Recall: the ML-estimated thermal conductivity of Cs₀.₃K₀.₇SrF₃ is 2.30 W/(m K).

Recall: the ML-estimated thermal conductivity of Zr0.47Ti0.53CoBi is 4.39 W/(m K).

Recall: the ML-estimated thermal conductivity of DyGe₂Cu₁.₈₇Au₀.₃₃ is 33.7 W/(m K).

Recall: the ML-estimated thermal conductivity of Pr0.04La0.96Br3 is 0.68 W/(m K).

Recall: the ML-estimated thermal conductivity of NaAlSi₃S₈ [P-1, No. 2] is 3.55 W/(m K).

Recall: the ML-estimated thermal conductivity of Ho₂Si₂S₇ is 0.359 W/(m K).

Recall: the ML-estimated thermal conductivity of NiGdCl₅ is 1.66 W/(m K).

Recall: the ML-estimated thermal conductivity of Li₂TiSeO₆ is 3.70 W/(m K).